{"compound": "a-Cu0.54W0.46", "method": "ML-DFT-r2SCAN", "remark": "a learned potential made the glass", "density [g/cm³]": 14.3}
{"compound": "amorphous Al57Si39Ca4 oxide", "method": "ML-r²SCAN+rVV10", "remark": "a learned potential made the glass", "density [g/cm³]": 2.7}
{"compound": "non-crystalline B0.62K0.21Si0.17O1.38", "method": "ML-r²SCAN+rVV10", "remark": "a learned potential made the glass", "density [g/cm³]": 2.1}
{"compound": "non-crystalline HfTiZrOx (Hf:Ti:Zr = 80:13:7)", "method": "ML-r²SCAN+rVV10", "remark": "a learned potential made the glass", "density [g/cm³]": 8.6}
{"compound": "non-crystalline Al0.53Zr0.37P0.1O1.78", "method": "ML-r²SCAN+rVV10", "remark": "a learned potential made the glass", "density [g/cm³]": 4.0}
{"compound": "amorphous As20Ge7Te28S45", "method": "ML-r²SCAN+rVV10", "remark": "a learned potential made the glass", "density [g/cm³]": 3.9}
{"compound": "non-crystalline Se0.59In0.25Bi0.16", "method": "ML-r²SCAN+rVV10", "remark": "a learned potential made the glass", "density [g/cm³]": 6.0}
{"compound": "non-crystalline hafnium germanium oxynitride (Hf0.65Ge0.35O1.15N0.567)", "method": "ML-r²SCAN+rVV10", "remark": "a learned potential made the glass", "density [g/cm³]": 8.1}
{"compound": "amorphous La60Al21Si13Hf6 oxide", "method": "ML-r²SCAN+rVV10", "remark": "a learned potential made the glass", "density [g/cm³]": 5.6}
{"compound": "non-crystalline In0.75P0.25O1.75", "method": "ML-r²SCAN+rVV10", "remark": "a learned potential made the glass", "density [g/cm³]": 5.8}
{"compound": "a-Fe0.61B0.2Hf0.19", "method": "ML-DFT-r2SCAN", "remark": "a learned potential made the glass", "density [g/cm³]": 9.5}
{"compound": "non-crystalline silicon boron oxynitride (Si0.82B0.18O0.728N0.788)", "method": "ML-r²SCAN+rVV10", "remark": "a learned potential made the glass", "density [g/cm³]": 2.6}
{"compound": "amorphous Si43In25N19Zn13 oxide", "method": "ML-r²SCAN+rVV10", "remark": "a learned potential made the glass", "density [g/cm³]": 4.0}
{"compound": "non-crystalline silicon strontium oxynitride (Si0.81Sr0.19O0.387N0.948)", "method": "ML-r²SCAN+rVV10", "remark": "a learned potential made the glass", "density [g/cm³]": 3.2}
{"compound": "non-crystalline Nb0.62Sn0.38O2.31", "method": "ML-r²SCAN+rVV10", "remark": "a learned potential made the glass", "density [g/cm³]": 5.1}
{"compound": "non-crystalline Zr0.54Ti0.19Al0.15Hf0.12O1.93", "method": "ML-r²SCAN+rVV10", "remark": "a learned potential made the glass", "density [g/cm³]": 5.5}